Formula  Space group  System  Theory  Remark  Result
Mg<sub>7</sub>Al<sub>2</sub>Ni<sub>3</sub>Ge<sub>2</sub>O<sub>17</sub>  Fdd2  O vacancy  ML-HSE06  further charges may be stable  (+1/0) CTL above the VBM 2.50 eV
Ca<sub>4</sub>Fe<sub>6</sub>O<sub>12</sub>Te  I-43m  Fe_Ca + Ca_Fe antisite pair, charge: 0  ML-r²SCAN  -  formation energy of a close antisite pair 2.61 eV
Na<sub>4</sub>Nb<sub>7</sub>Ga<sub>3</sub>N<sub>16</sub>  Cm  -  ML-HSE06  -  electronic part of the relative permittivity (ε<sub>el</sub>) 6.99
Ba<sub>2</sub>Y<sub>2</sub>O<sub>2</sub>Te<sub>3</sub>  P2<sub>1</sub>  at 300 kelvin  ML-r²SCAN+rVV10  -  lattice contribution to thermal conductivity in the isotopically pure limit 1.73 W m-1 K-1
Mo(110) coating on SrO-terminated SrTiO<sub>3</sub>(001) (cubic perovskite type)  -  -  ML-r²SCAN+rVV10 with HSE06 band edges  -  electron barrier height 0.20 eV
HgCd2ZnTe4  I-4  -  ML-r²SCAN+rVV10  -  electron band mass 0.076 m_0
a-Hf<sub>21</sub>W<sub>7.4</sub>Ti<sub>2.5</sub>O<sub>69.1</sub>  -  -  ML-r²SCAN+rVV10  a learned potential made the glass  E-modulus 102 GPa
Zn<sub>3</sub>WO<sub>6</sub>  R-3  -  ML-r²SCAN  -  hole effective mass 2.48 m_0
amorphous P7S66Se27  -  -  ML-r²SCAN with HSE06's shift  a learned potential made the glass; this method failed a lab check  predicted Tauc gap 2.09 eV
Cmc2<sub>1</sub> Ge<sub>2</sub>ON<sub>2</sub>(110) with an Im-3m Ta(100) overlayer, fit 2  -  -  ML-r²SCAN+rVV10 with HSE06 band edges  this method failed a lab check  electron barrier height 1.01 eV
Na2Ni3Se4  Fmmm  Na on Ni's site, in the growth that favours it most  ML-r²SCAN+rVV10 with HSE06 band edges  further charges may be stable  defect formation energy at mid-gap 1.31 eV
ZnCu<sub>3</sub>Au<sub>4</sub>(102)  P4/mmm  -  ML-r²SCAN  -  WF 4.80 eV
Zr in the Rh matrix (T = 600 K)  -  -  ML-r²SCAN  -  grain-boundary segregation free energy ΔG<sub>seg</sub> -0.56 eV
BaCaPd<sub>2</sub>As<sub>2</sub>  P-3m1  -  ML-r²SCAN  -  Drude plasma energy ħΩ_p 4.53 eV
ScU<sub>2</sub>P<sub>2</sub>Se  I2<sub>1</sub>3  -  ML-r²SCAN  -  room-temperature resistivity 73 micro-ohm cm
GaP(100) contacted by ReSi  -  -  ML-r²SCAN  -  specific interface energy γ<sub>i</sub> 1.51 J/m2
single-layer MoSi<sub>2</sub>N<sub>4</sub> contacted by Sn(101)  -  -  ML-r²SCAN+rVV10 with HSE06 band edges  this method failed a lab check  electron barrier height 0.44 eV
Fm-3m ScN(100) with a P6/mmm SrAg<sub>5</sub>(10-10) overlayer  -  -  ML-r²SCAN+rVV10 with HSE06 band edges  this method failed a lab check  electron barrier height -0.04 eV
N<sub>2</sub>MnO<sub>5</sub>  Cmcm  -  ML-HSE06  -  predicted energy band gap 2.40 eV
Zn3BeSe4  I-42m  (001) surface, from the bulk band edges  ML-HSE06  -  ionisation energy 5.93 eV
Sr<sub>3</sub>MgTl<sub>4</sub>O<sub>10</sub>  Pbam  -  ML-r²SCAN  without LO-TO splitting  maximum zone-center phonon frequency (no LO-TO splitting) 582 1/cm
Nb<sub>12</sub>N<sub>13</sub>  P6<sub>3</sub>/m  vacancy-mediated N self-diffusion, path: the easiest  ML-r²SCAN on a learned potential's paths  -  migration energy barrier 3.39 eV
amorphous Si54Ca46 oxynitride with 13% N  -  -  ML-r²SCAN with HSE06's shift  a learned potential made the glass; this method failed a lab check  predicted Tauc gap 5.63 eV
ordered AgTe<sub>0.5</sub>Se<sub>1.5</sub>(010)  Cmc2<sub>1</sub>  from the bulk band edges  ML-r²SCAN+rVV10  -  ionisation energy 5.46 eV